Machine-learning estimates, not calculations

formula & method & work of separation [J/m2] \\
\hline
orthorhombic FeAl3Si2(100)/fcc Rh(100) interface & estimated r2SCAN+rVV10 & 5 \\
cubic TiC(100)/C15 ZrW2(100) interface & estimated r2SCAN+rVV10 & 3.49 \\